## amorphous Mg44Si40Al16 oxide
ML-HSE06 results
remark: a learned potential made the glass
predicted energy gap including band tails: 5.32 eV

## Hf2TiN (Immm), (121) face
ML-r²SCAN results
meta-GGA (r2SCAN) adsorption energy for *H: -1.08 eV

## Mo (Im-3m), dilute Zn dopant
ML-r²SCAN results
solution energy relative to the elemental solute: 0.47 eV

## NSb/amorphous ZrO2 interface
ML-r²SCAN results
remark: a learned potential made the glass
work of separation with slabs frozen at the interface geometry: 1.03 J/m²